Predictions of a model fitted to DFT.

ML-r2SCAN+rVV10 gives non-crystalline Nb–Bi–Ti–O (13.4 at.% Nb, 9.8 at.% Bi, 9.5 at.% Ti and 67.3 at.% O) (remark: a learned potential made the glass) a density (d) of 5.75 g/cc.

ML-r2SCAN+rVV10 predicts that amorphous Hf44Ta23Zr17Ti16 oxide (remark: a learned potential made the glass) has a density (d) of 7.63 g/cc.

ML-r2SCAN+rVV10 predicts that non-crystalline Ta–Ti–Bi–O (18.2 at.% Ta, 9 at.% Ti, 3.7 at.% Bi and 69.1 at.% O) (remark: a learned potential made the glass) has a density (d) of 6.95 g/cc.

ML-r2SCAN+rVV10 gives amorphous Si81Ti19 oxynitride with 49% N (remark: a learned potential made the glass) a density (d) of 2.95 g/cc.

ML-r2SCAN+rVV10 gives non-crystalline GaTeS (atomic ratio Ga:Te:S = 29:43:28) (remark: a learned potential made the glass) a density (d) of 4.71 g/cc.

ML-r2SCAN+rVV10 predicts that amorphous Zr98La2 oxide (remark: a learned potential made the glass) has a density (d) of 5.54 g/cc.

ML-r2SCAN+rVV10 predicts that a-TaGa (atomic ratio Ta:Ga = 84:16) (remark: a learned potential made the glass) has a density (d) of 14.97 g/cc.

ML-r2SCAN+rVV10 predicts that amorphous B55Sc45 oxide (remark: a learned potential made the glass) has a density (d) of 2.93 g/cc.

ML-r2SCAN+rVV10 gives glassy Hf52Se40Mo8 (remark: a learned potential made the glass) a density (d) of 10.72 g/cc.

ML-r2SCAN meta-GGA predicts that a-FeNiSi (atomic ratio Fe:Ni:Si = 75:7:18) (remark: a learned potential made the glass) has a density (d) of 7.17 g/cc.

ML-r2SCAN+rVV10 predicts that non-crystalline TaGaGeSb (atomic ratio Ta:Ga:Ge:Sb = 22:12:31:35) (remark: a learned potential made the glass) has a density (d) of 7.92 g/cc.

ML-r2SCAN+rVV10 predicts that amorphous Si67Li22Sr11 oxide (remark: a learned potential made the glass) has a density (d) of 2.60 g/cc.

ML-r2SCAN+rVV10 predicts that non-crystalline Mg–Al–Ta–O (14.1 at.% Mg, 12.2 at.% Al, 11.8 at.% Ta and 61.9 at.% O) (remark: a learned potential made the glass) has a density (d) of 5.36 g/cc.

ML-r2SCAN+rVV10 predicts that non-crystalline NbGePSe (atomic ratio Nb:Ge:P:Se = 14:19:10:57) (remark: a learned potential made the glass) has a density (d) of 4.32 g/cc.

ML-r2SCAN+rVV10 gives non-crystalline Si–B–Al–O–N (25.8 at.% Si, 8.4 at.% B, 5.6 at.% Al, 35.5 at.% O and 24.7 at.% N) (remark: a learned potential made the glass) a density (d) of 2.56 g/cc.

ML-r2SCAN+rVV10 predicts that amorphous Ir75Zr25 oxynitride with 43% N (remark: a learned potential made the glass) has a density (d) of 9.18 g/cc.

ML-r2SCAN meta-GGA gives amorphous Co80Si13Lu7 (remark: a learned potential made the glass) a density (d) of 8.80 g/cc.

ML-r2SCAN+rVV10 gives non-crystalline In–Mg–Sn–O (29 at.% In, 10 at.% Mg, 2.5 at.% Sn and 58.5 at.% O) (remark: a learned potential made the glass) a density (d) of 6.21 g/cc.

ML-r2SCAN meta-GGA predicts that a-CoZrB (atomic ratio Co:Zr:B = 62:17:21) (remark: a learned potential made the glass) has a density (d) of 7.86 g/cc.

ML-r2SCAN meta-GGA gives a-Fe45Co38B12Ta5 (remark: a learned potential made the glass) a density (d) of 8.70 g/cc.

ML-r2SCAN+rVV10 predicts that amorphous Ga24Se59Te17 (remark: a learned potential made the glass) has a density (d) of 4.82 g/cc.

ML-r2SCAN+rVV10 predicts that amorphous Sc58Al42 oxide (remark: a learned potential made the glass) has a density (d) of 3.56 g/cc.

ML-r2SCAN+rVV10 gives amorphous As52Sb18Se30 (remark: a learned potential made the glass) a density (d) of 4.99 g/cc.

ML-r2SCAN+rVV10 predicts that amorphous Si73Ta16P11 oxide (remark: a learned potential made the glass) has a density (d) of 3.10 g/cc.